These calculated values have been blurred a little, so none is exact

The Sr_Hf-Cu_i pair in monoclinic HfO2 in P21/c was studied in approximate HSE06 (remark: the host may rearrange around Sr_Hf(0)), where its binding energy (attraction positive) for Sr_Hf(0) + Cu_i(+2) → Sr_Hf–Cu_i(+2) equals 0.04 eV.
F at a C site next to Sc at a Si site in 4H-SiC was studied in approximate HSE06, where its +1/0 level relative to the VBM equals 1.92 eV.
A nearest-neighbor pair of nitrogen on the oxygen site and hafnium replacing an aluminum atom in α-Al2O3 was studied in approximate HSE06 (remark: Hf_Al–N_O(+4) may not be converged), where its binding energy associated with Hf_Al(+1) + N_O(+3) → Hf_Al–N_O(+4) equals -1.57 eV.
Within approximate HSE06, N vacancy in beta-Si3N4 is found to have a +1/0 level relative to the VBM of 2.77 eV.
Within approximate HSE06, a cadmium atom occupying a gallium site beside arsenic on the nitrogen site in wurtzite GaN (remark: As_N–Cd_Ga can rearrange into a lower defect) is found to have a binding energy (Fermi level at mid-gap) of -0.21 eV.
Within approximate HSE06, the Si vacancy and a single Ge atom replacing Si side by side in α-quartz SiO2 in P3221 (remark: Ge_Si–v_Si(-4) has rearranged away from the named sites; Ge_Si–v_Si(-4) may not be converged; Ge_Si–v_Si can rearrange into a lower defect; v_Si(-4) may not be converged) is found to have a fixed-charge binding energy for Ge_Si(0) + v_Si(-4) → Ge_Si–v_Si(-4) of 0.81 eV.
Within approximate r2SCAN, the +3 state of interstitial As in hafnon, HfSiO4 is found to have an energy barrier for diffusion (excluding formation) (in all three dimensions) of 1.44 eV.
A Si_Al substitution in zinc-blende AlAs was studied in approximate HSE06 (remark: at or just beyond a band edge in HSE06), where its location of ε(+1/-1) above the valence band edge equals 2.31 eV.
A complex of lanthanum at a zirconium site and lanthanum in place of one zirconium atom in zircon, ZrSiO4 was studied in approximate HSE06, where its position of the -1/-2 level above the VBM equals 0.4 eV.
Within approximate HSE06, the Al_Y-Hf_Y pair in bixbyite Y2O3 is found to have a binding energy of the neutral pair of 0.28 eV.
Li on Al's site next to Zn on Al's site in wurtzite AlN in P63mc was studied in approximate HSE06, where its pair binding energy (Li_Al(-1) + Zn_Al(-1) → Li_Al–Zn_Al(-2)) equals -0.21 eV.
Within approximate HSE06, the Al-on-Zr substitution next to La substituting for Hf in Hf0.5Zr0.5O2 in hafnia's polar orthorhombic form, with Hf and Zr in alternate (001) planes (remark: the host may rearrange around Al_Zr–La_Hf(+1); the host may rearrange around Al_Zr–La_Hf(0)) is found to have a thermodynamic charge transition level (+1/0) from the valence band of 0.66 eV.